Estimates, from a fitted model

Columns: ML-estimated band gap [eV]; ML-estimated enthalpy of formation [eV/at.]; ML-estimated average atomic volume [Å³]
TaGaSe4: 1.1, -0.78, 24.1
K0.7Na0.3Fe2S4: 0.9, -0.74, 22.1
BaFeSO: 1.2, -1.9, 20.6
In2Bi3S7I: 1.6, -0.50, 25.4
Na5Ni0.1Fe2.9F14: 3.6, -2.8, 12.86
NiTaN2: 0.74, -0.65, 10.81
ZnTbAgTe3: 1.1, -0.9, 28.2
Gd2W2O7: 0.9, -2.9, 12.65
LaAgHg2Se4: 1.1, -0.8, 26.2
CsCd4Ga5Se12: 2.3, -0.8, 27.0
RbTlAs2Se8: 1.7, -0.32, 29.2
Sr1.52La0.48FeSbO6: 2.1, -2.5, 12.95
InP0.95Sb0.05: 1.2, -0.33, 25.7
Sr2YNb0.52Ta0.48O6: 4.1, -3.4, 14.08
monoclinic SrSn2H2Te4 [P2_1]: 1.0, -0.48, 28.1
TlYTe2: 1.0, -1.2, 33.6
Nd2O5Te: 3.8, -2.9, 15.98
monoclinic Na2ZnSiS4 [Pc]: 3.8, -1.2, 21.7
Hg2SiS4: 2.5, -0.50, 22.8
AsSe0.15S0.85: 2.1, -0.16, 25.0
Cd12Ge17(Y4O29)2: 4.1, -2.3, 13.04
Ba0.47Sr0.53O: 4.7, -3.0, 18.92
CaZn2Sb1.95Te0.05: 0.28, -0.54, 25.7
Na2ZnGe1.5Si0.5Se6: 2.5, -0.75, 25.9
K2VBr3O11: 2.9, -0.73, 16.12
Ba6LaTaP4O20: 5.3, -3.3, 15.61
cubic Tl0.12SO3.88 [F-43m]: 2.9, -0.9, 15.70
Hf0.7Nb0.3NBr0.7: 1.4, -1.7, 17.57
Zn(ClO3)2: 6.9, -0.42, 14.31
CsPbI0.8Cl2.2: 2.4, -1.5, 37.6
Li0.7Tl0.3SbO2: 2.8, -1.6, 16.41
In0.47Ga1.53HgSe4: 1.9, -0.60, 25.9